These calculated values have been blurred a little, so none is exact.

For P63/mmc MoS2(0001) on P63mc BeO(0001)A, we find the approximate r2SCAN+rVV10 with HSE06 band edges conduction offset (film less substrate) to be -6.1 eV.
The table lists the approximate r2SCAN+rVV10 with HSE06 band edges conduction offset (film less substrate) for a film of BaTe(100) on IrP$_{3}$(100) as about 0.43 eV.
With the approximate r2SCAN+rVV10 with HSE06 band edges functional, the conduction offset (film less substrate) for a film of Cr$_{2}$O$_{3}$(0001) on MgAl$_{2}$C$_{2}$(0001) works out to about -0.80 eV.
Within the approximate r2SCAN+rVV10 with HSE06 band edges approximation, the conduction offset (film less substrate) for a film of Ca$_{3}$WO$_{6}$(010) on SiGe(110) takes the value -0.87 eV.
The conduction offset (film less substrate) obtained with approximate r2SCAN+rVV10 with HSE06 band edges for a film of SiGe(110) on RuSi(110) is about 0.4 eV.
The table lists the approximate r2SCAN+rVV10 with HSE06 band edges conduction offset (film less substrate) for P42/nmc HfO2(001) on P4/nmm Ba2OTe(001) as 1.37 eV.
The approximate r2SCAN+rVV10 with HSE06 band edges data give the conduction offset (film less substrate) for a film of cubic ZnS(100) on Cu$_{2}$WS$_{4}$(001) as about 2.13 eV.
In the approximate r2SCAN+rVV10 with HSE06 band edges description of a film of hexagonal BN(0001) on NaHF$_{2}$(01-12), the conduction offset (film less substrate) is about -0.15 eV.
The conduction offset (film less substrate) for a film of BaMg$_{2}$P$_{2}$(10-11) on ZnTe(100), according to approximate r2SCAN+rVV10 with HSE06 band edges, is about -0.3 eV.
Q: What is the approximate r2SCAN+rVV10 with HSE06 band edges conduction offset (film less substrate) for a film of PtS$_{2}$(0001) on WS$_{2}$(0001)? A: about -1.0 eV.
For a film of Si$_{2}$N$_{2}$O(100) on ScAl$_{3}$N$_{4}$(010) [wurtzite (11-20)], the conduction offset (film less substrate) expected from approximate r2SCAN+rVV10 with HSE06 band edges is 0.43 eV.
The approximate r2SCAN+rVV10 with HSE06 band edges prediction for the conduction offset (film less substrate) of a film of AlAs(110) on PrOBr(001) (remark: 4f levels left out) is about -1.09 eV.
Turning to a film of RuSb$_{2}$(110) on CaI$_{2}$(0001), the approximate r2SCAN+rVV10 with HSE06 band edges conduction offset (film less substrate) amounts to -1.74 eV.
The predicted conduction offset (film less substrate) for P42/mbc PdSe(100) on Pnma SrY2O4(100), using approximate r2SCAN+rVV10 with HSE06 band edges, is about -3.33 eV.
Evaluating the conduction offset (film less substrate) for a film of TlErS$_{2}$(0001) on Nb$_{2}$Se$_{9}$(010) (remark: 4f levels left out) with approximate r2SCAN+rVV10 with HSE06 band edges gives about 0.8 eV.
Our approximate r2SCAN+rVV10 with HSE06 band edges estimate of the conduction offset (film less substrate) for a film of YOF(0001) on hexagonal ZnS(0001)A [4H polytype] is 2.95 eV.
For Pbcn Rh2S3(001) on Fddd Ag2SeO4(011), we find the approximate r2SCAN+rVV10 with HSE06 band edges conduction offset (film less substrate) to be about 0.2 eV.
